Predictions of a model fitted to DFT for real and hypothetical materials (not calculations)

Calculations on C₁₅H₁₀ClN₃O₅ in P1̄ with ML-r2SCAN+rVV10 yield an average electron effective mass of 8.1 mₑ.